Estimates for ideal, clean interfaces

TbMg(100) covered by ZrMo₂(111) was studied in ML-predicted r²SCAN+rVV10, where its work of separation equals 3.35 J/m².
Within ML-predicted r²SCAN+rVV10, ZrSi₂(001) covered by NiTe₂(0001) is found to have a work of separation of 1.08 J/m².
Within ML-predicted r²SCAN+rVV10, BaHCl(001) covered by SrMg(100) (remark: this method failed a lab check: work of separation) is found to have a work of separation of 0.36 J/m².
Fm-3m HoTe(100) on F-43m CdSe(100) was studied in ML-predicted r²SCAN+rVV10 (remark: this method failed a lab check: work of separation), where its work of separation equals 1.08 J/m².